Estimated by a model fitted to DFT

- Pb(111) on BeAl2O4(100) (olivine structure): estimated r²SCAN+rVV10 (remark: this method failed a lab check: a work of adhesion's change between two substrates) W$_{sep}$ 0.8 J/m²
- film of tetragonal Sn(110) on hexagonal LaZn$_{5}$(11$\bar{2}$1): estimated r²SCAN+rVV10 W$_{sep}$ 1.7 J/m²
- film of cubic TbHg(110) on orthorhombic Cu$_{2}$SnTe$_{3}$(010): estimated r²SCAN+rVV10 W$_{sep}$ 1.6 J/m²
- TiN(001) on K-ended KMgF3(001) (cubic perovskite structure): estimated r²SCAN+rVV10 (remark: this method failed a lab check: a work of adhesion's change between two substrates) W$_{sep}$ 0.3 J/m²